ThTi4H2N2 (space group Cm) by ML-r2SCAN meta-GGA => ΔH_f -1.1 eV atom⁻¹
Ac₃Os (space group R3̄c) by ML-r2SCAN meta-GGA => ΔH_f -0.1 eV atom⁻¹